Within ML-r²SCAN, melt-quenched amorphous Si₀.₉₅Al₀.₀₅O₁.₂₇N₀.₄₇ (remark: a learned potential made the glass) is found to have a formation energy of -2.31 eV per atom.
Within ML-r²SCAN, Sc₂Rh₂Sn [P4/mbm, tetragonal] is found to have a plasma frequency of 4.03 eV.
Within ML-r2SCAN+rVV10, MgInGaSe₄ [I-4, tetragonal] (remark: without LO-TO splitting) is found to have a maximum zone-center phonon frequency (no LO-TO splitting) of 292 cm⁻¹.
a-Fe₇₄B₁₇Co₉ was studied in ML-r²SCAN (remark: a learned potential made the glass), where its ρ equals 7.51 g/cm3.
P63/mmc Ti(0001) on Fm-3m ScB12(111), fit 2 was studied in ML-r2SCAN+rVV10 (remark: this method failed a lab check), where its work of separation per unit area equals 6.96 J/m2.
Within an ML model of a dielectric-dependent hybrid+SOC, the interface of NaTaO₃ with Pb₀.₅Sr₀.₅SnO₃ on a (001) BiYO₃ substrate (remark: this method failed a lab check) is found to have an electron barrier from NaTaO₃ into Sr₀.₅Pb₀.₅SnO₃ of -0.31 eV.
Within ML-r²SCAN, Ca5YGe3 [Imm2] is found to have a plasma frequency of 1.09 eV.
melt-quenched amorphous Te₀.₇₁Zr₀.₂₉O₂ was studied in ML-r2SCAN+rVV10 (remark: a learned potential made the glass), where its ρ equals 5.32 g/cm3.
Within ML-HSE06, LiCuSe [I-42m, tetragonal] is found to have an ε_inf of 6.49.
Within ML-r²SCAN, GeBi9Pd3 [Cmce] is found to have an average linear thermal expansion coefficient at 300 K of 14.7 10⁻⁶/K.
Within an ML model of a learned potential, amorphous As55Ge18Te27 is found to have a ρ of 5.00 g/cm3.
Within ML-r²SCAN, InZn3GaO6 [R3m] is found to have a mh of 2.58 m_e.
C₉H₈AuO₈ [P-1, triclinic] was studied in ML-r2SCAN+rVV10, where its bulk modulus K equals 22.5 GPa.
P63mc CdSe(11-20) on R-3m CaCN2(01-12) was studied in ML-r2SCAN+rVV10 with HSE06 band edges, where its hole barrier from CdSe into CaCN₂ equals 0.24 eV.
Within ML-r2SCAN+rVV10, amorphous As33Ge17Ba50 (remark: a learned potential made the glass) is found to have a Young's modulus of 29.3 GPa.
MoMn3Pd12 [Fmmm] was studied in ML-r²SCAN, where its plasma frequency equals 3.08 eV.
amorphous Ge27Sb20Te53 was studied in ML-r2SCAN with HSE06's shift (remark: a learned potential made the glass; this method failed a lab check), where its estimated Tauc-plot optical bandgap equals 0.50 eV.
Within ML-r²SCAN, SrLaCoCu₃Si₄ [C2, monoclinic] is found to have a shear modulus G of 61 GPa.
A dilute Sn solute in W [Pm-3n] was studied in ML-r²SCAN, where its dissolution energy from the elemental solute equals 1.64 eV.
Within ML-HSE06, CaBe₁₁As₂P₆ [I-4m2, tetragonal] is found to have an estimated band gap Eg of 1.08 eV.
Within ML-r2SCAN+rVV10, a cubic MgTe₂ (110)/monoclinic Pb₂O₃ (100) stack (remark: this method failed a lab check) is found to have a work of separation per unit area of 0.89 J/m2.
Within ML-r2SCAN with HSE06's shift, melt-quenched amorphous B₂O₃-Ta₂O₅-P₂O₅ (37 mol% Ta₂O₅ and 5 mol% P₂O₅, balance B₂O₃) (remark: a learned potential made the glass; this method failed a lab check) is found to have an estimated Tauc-plot optical bandgap of 5.05 eV.
Within ML-r²SCAN, YSc3Ni4 [R-3m] is found to have a ΔHf of -0.41 eV per atom.
Within ML-DD-RSH-CAM, Ga(V) in LuVO₄ [I4₁/amd, tetragonal] (remark: further charges may be stable) is found to have a donor level (+/0) above Ev of 1.74 eV.